These calculated values have been blurred a little, so none is exact.

The E_m (3D) that approximate r2SCAN meta-GGA assigns to Pt migration by the vacancy mechanism in TiN (Fm-3m, rock-salt, on Ti's site, paired with a vacancy of Ti) is 3.99 eV.
The approximate r2SCAN+rVV10 functional places the work per unit area to separate the interface into two free surfaces for P6/mmm YGa2(11-20) on Fm-3m PrH2(110) at about 1.44 J/m2.
According to approximate r2SCAN meta-GGA, the minimum computed energy of the pair at 3.73 Å relative to the pair at its shortest separation (total charge +1) for Be on Ga's site next to F on N's site in wurtzite GaN (P63mc) equals 0.8 eV.
Based on approximate r2SCAN meta-GGA, the solute segregation energy ΔE_seg referenced to a bulk-like site in Si for B in place of Si at the interface of GaP on Si(001) (0.84×10¹⁴ per cm²) is estimated at -0.3 eV.
The approximate r2SCAN+rVV10 with HSE06 band edges valence-band offset (PtSTe minus Mo₀.₇₅W₀.₂₅Te₂) for a vertical Mo₀.₇₅W₀.₂₅Te₂/PtSTe heterostructure of monolayers (remark: this method failed a lab check: barrier for holes) is 0.61 eV.
For In0.375Al0.25Ga0.375Sb/Al0.25Ga0.75As0.125Sb0.875 on InAs0.875Sb0.125(001), the conduction-band offset (Al₀.₂₅Ga₀.₇₅As₀.₁₂₅Sb₀.₈₇₅ minus In₀.₃₇₅Al₀.₂₅Ga₀.₃₇₅Sb) expected from approximate HSE06 + spin-orbit coupling is about -0.08 eV.
With approximate r2SCAN+rVV10 with HSE06 band edges, the conduction-band offset (BaSb₂O₆ minus LiAlSi) for a P3̄1m BaSb₂O₆(112̄0)/F4̄3m LiAlSi(100) stack is 0.33 eV.
For fluorine replacing oxygen paired with strontium replacing lanthanum in hexagonal La₂O₃ (P3̄m1, #164), we find the approximate r2SCAN meta-GGA minimum computed energy of the pair at 5.15 Å relative to the pair at its shortest separation (total charge 0) to be 0.09 eV.
